Estimated by a model fitted to DFT

Formula	System	Theory	Remark	Result
3C-GaP	Hf_Ga substitutional defect paired with substitutional Mg on the Ga site at nearest-neighbour distance	surrogate HSE06	-	binding energy of the pair in charge state 0 0.38 eV
α-quartz SiO2	Li_i defect immediately neighbouring interstitial Li	ML-estimated HSE06	shallow levels aren't counted	position of the +2/0 level above the VBM 4.97 eV
hexagonal La2O3	Be on La's site next to Ge on La's site	estimated HSE06	shallow levels aren't counted	+3/+2 thermodynamic level (from VBM) 0.38 eV
Y3Al5O12	I on O moving with a neighbouring V_O carrying total charge +1, garnet	ML-estimated r2SCAN	-	diffusion barrier 3.87 eV